Approximate values from a learned model.

compound; symmetry; system; method; m_e* [m0]
CrSr2BaF8; P-1; -; ML-r²SCAN+U; 9.2
Mg5Zn3Se4S4; Cm; -; ML-DFT (r2SCAN); 0.224
barium nickel vanadate (BaNi2V2O8); R-3; -; ML-r²SCAN+U; 6.8
Ta3CaCs4IBr20; P4mm; -; ML-r²SCAN+rVV10; 2.05
Ag3Mn3Mg9SbS16; Pmc21; -; ML-r²SCAN+rVV10; 1.03
Cu2Si3O8; C2/m; -; ML-DFT (r2SCAN); 13.2
ThCu2O4; I41/a; -; ML-DFT (r2SCAN); 3.0
Ag3Li2Rb2Cs3Te5; R3; -; ML-r²SCAN+rVV10; 0.29
ScAuBaSe2S; P63mc; carriers: electrons; ML-HSE06 with spin-orbit coupling where it matters, over all directions; 0.83
Ta2Be2O7; C2/m; -; ML-DFT (r2SCAN); 1.36
Mg3Zn2Si8Hg3As16; C2221; -; ML-DFT (r2SCAN); 0.111
K12SeCl6O4; P-1; -; ML-r²SCAN+rVV10; 0.72
C10H15I2N3Zn; P4/mmm; -; ML-r²SCAN+rVV10; 4.3
Ca2Al2CdSi2SnO12; P-1; -; ML-DFT (r2SCAN); 0.47
Se2H4N4S; P21/c; -; ML-r²SCAN+rVV10; 1.58
Lu2FeCuO5; R-3m; -; ML-r²SCAN+U; 10.6